Estimated by a model fitted to DFT

HfO2, interstitial Te atom with charge -2, polar orthorhombic by surrogate HSE06 => rate-limiting migration barrier 1.21 eV
wurtzite GaN, Ba on Ga's site next to La on Ga's site by surrogate HSE06 => binding energy (positive if they attract) (Ba_Ga(0) + La_Ga(0) → Ba_Ga–La_Ga(0)) 0.32 eV
4H-SiC, Bi at a Si site paired with a N atom at an interstitial site by estimated HSE06 (remark: shallow levels aren't counted) => transition level above valence band (+1/0) 1.08 eV
monoclinic ZrO2 in P21/c, Be on Zr's site next to La on Zr's site by surrogate HSE06 => defect-pair binding energy for Be_Zr(+1) + La_Zr(0) → Be_Zr–La_Zr(+1) 1.69 eV
wurtzite AlN, nearest-neighbour pair of a single Al vacancy and a single Mn atom replacing Al by ML-estimated HSE06 => pair binding energy (Mn_Al(+1) + v_Al(+1) → Mn_Al–v_Al(+2)) 0.38 eV
α-quartz SiO2, complex of P at a site normally held by O and substitutional Sn on the Si site at nearest-neighbour separation by ML-HSE06 => complex binding energy for total charge +3 2.89 eV
θ-Al2O3 in C2/m, nearest-neighbor pair of substitutional Si on the Al sublattice and Mn substituting for Al by ML-estimated HSE06 (remark: shallow levels aren't counted) => +1/0 transition level relative to the CBM (downward) 3.94 eV
cassiterite (SnO2), Ca at a Sn site paired with Mg in place of one Sn atom by surrogate HSE06 (remark: shallow levels aren't counted) => charge transition level (-1/-2) below the conduction band minimum 1.19 eV
crystalline InGaZnO4, with Ga and Zn ordered in rows, Al_Ga substitution paired with a Ba_Zn substitution by ML-predicted HSE06 (remark: shallow levels aren't counted) => thermodynamic charge transition level (+2/+1) from the valence band 0.14 eV
zinc-blende GaAs in F-43m, complex of a Cl_As substitution and an extra, interstitial Ni atom by surrogate HSE06 => binding energy with the Fermi level at mid-gap 0.21 eV
GeO2 in P42/mnm, N on the O site paired with a O vacancy with charge -1, rutile by ML-predicted HSE06 => kinetic barrier to long-range diffusion 3.79 eV
beta-Ga2O3, C_O substitution paired with substitutional Y on the Ga sublattice by ML-predicted HSE06 => binding energy of the 0 complex -0.67 eV